Estimates for ideal, clean interfaces

Q: What does ML-r²SCAN+rVV10 give for a trigonal CaI2 (0001)/hexagonal MoTe2 (0001) junction?
A: The ideal work of separation is 0.17 J m⁻².

Q: What does ML-r²SCAN+rVV10 give for a tetragonal Mo2B (001)/cubic RuS2 (100) junction (remark: this method failed a lab check: work of separation)?
A: The ideal work of separation is 3.84 J m⁻².

Task: estimate the ML-r²SCAN+rVV10 result for a cubic CaF2 (110)/cubic K2Se (111) junction.
Answer: ideal work of separation 0.37 J m⁻²

Task: estimate the ML-r²SCAN+rVV10 result for an orthorhombic Mo2C (101)/cubic Ge (111) junction (remark: this method failed a lab check: work of separation).
Answer: ideal work of separation 2.97 J m⁻²